PuMg₂Ni₄ -> ML-estimated formation enthalpy per atom: -0.26 eV/atom
PaO₄ -> ML-estimated formation enthalpy per atom: -3.0 eV/atom